tetragonal CuAlInPN4 (I-4, no. 82); ML-DFT (r2SCAN); r2SCAN high-frequency relative permittivity: 6.0
interface of In0.6875Ga0.3125As0.375P0.625 with Ga0.0625In0.9375P (substrate: GaAs(001)); ML-HSE06 with spin–orbit coupling (remark: this method failed a lab check); ΔEv (In0.6875Ga0.3125As0.375P0.625 relative to In0.9375Ga0.0625P): 0.2 eV
orthorhombic TcCoB4 (Pmmn, no. 59), (1 0 1) surface plane; ML-DFT (r2SCAN); workfunction: 4.9 eV
P63/mmc Mg(0001) on Fd-3m Gd2Ti2O7(110), fit 2; ML-r2SCAN+rVV10 with HSE06 band edges (remark: this method failed a lab check; 4f levels left out); barrier height ΦBn: 0.5 eV
glassy Si0.59Ba0.41O0.862N0.485; ML-DFT (r2SCAN) (remark: a learned potential made the glass); low-frequency dielectric constant: 11
WSe2(0001)/BaZrO3(100) junction; ML-r2SCAN+rVV10 with HSE06 band edges; ΔEv (WSe2 relative to BaZrO3): 1.3 eV
tetragonal Ba3HfO5 (P4/mmm, no. 123), Nd on the Ba site, at the defect's most favorable μ limit; ML-r2SCAN with HSE06 band edges (remark: further charges may be stable); formation energy ΔEf with the Fermi level at the center of the bandgap: -1.2 eV
orthorhombic MgCaAl4O8 (Imm2, no. 44); ML-hybrid DFT (HSE06); optical permittivity ε_opt: 2.8
triclinic C10H8N6O7 (P-1, no. 2); ML-hybrid DFT (HSE06); estimated energy gap: 3.0 eV
Ni3MnTe4 (P-6); ML-r2SCAN+rVV10; modulus of elasticity in shear: 25 GPa
triclinic Mg6Si2Ge4As3P9 (P-1, no. 2), As vacancy; ML-DD-RSH-CAM (remark: further charges may be stable); charge-state transition level (+1/0) referenced to the VBM: 0.8 eV
AuGa2/AlN(0001) contact; ML-DFT (r2SCAN); specific interface energy γi: 1.7 J/m²
tetragonal Ti2PdIr3Si4 (P-4m2, no. 115); ML-DFT (r2SCAN); ΔHf: -0.8 eV per atom
Ti4Ru3 (R-3), (12-32) surface; ML-DFT (r2SCAN); specific surface energy: 2.7 J/m²
trigonal SrCd2Sb2 (P-3m1, no. 164); ML-DFT (r2SCAN); modulus of elasticity in shear: 21 GPa
tetragonal Cs4HfSe4 (I-42m, no. 121); ML-hybrid DFT (HSE06); optical permittivity ε_opt: 3.5